Machine-learning estimates, not calculations

## I41md TaP(103) on I41/a BaMoO4(112)
ML-estimated r2SCAN+rVV10 results
remark: this method failed a lab check: work of separation
work of separation per unit area: 0.66 J m⁻²

## Rh(100) on top of WO3(001)
ML-estimated r2SCAN+rVV10 results
remark: this method failed a lab check: work of separation
work of separation per unit area: 1.09 J m⁻²

## NbPd3(112) on top of TiH2(101)
ML-estimated r2SCAN+rVV10 results
work of separation per unit area: 2.85 J m⁻²

## Fm-3m LaTe(100) on I4/mcm Mo5Ge3(110)
ML-estimated r2SCAN+rVV10 results
work of separation per unit area: 1.86 J m⁻²

## MgCu2(110) on top of CoAl(110)
ML-estimated r2SCAN+rVV10 results
work of separation per unit area: 3.34 J m⁻²

## Ta2C(0001) on top of TiSi2(010) (Cmcm)
ML-estimated r2SCAN+rVV10 results
work of separation per unit area: 4.67 J m⁻²

## P-4m2 CdZnTe2(100) [zincblende (110)] on F-43m CdTe(100)
ML-estimated r2SCAN+rVV10 results
work of separation per unit area: 0.35 J m⁻²

## Hf3AlN(001) on top of Co2FeGa(100)
ML-estimated r2SCAN+rVV10 results
work of separation per unit area: 4.42 J m⁻²

## HfB12(110) on top of AcH2(110)
ML-estimated r2SCAN+rVV10 results
work of separation per unit area: 2.2 J m⁻²

## Pm-3m HfRu(100) on I41md NbP(001)
ML-estimated r2SCAN+rVV10 results
work of separation per unit area: 5.88 J m⁻²

## CeO2(111) on top of Sr4As2O(101)
ML-estimated r2SCAN+rVV10 results
work of separation per unit area: 0.81 J m⁻²

## Si(111) on top of Ca2AsI(0001)
ML-estimated r2SCAN+rVV10 results
work of separation per unit area: 0.69 J m⁻²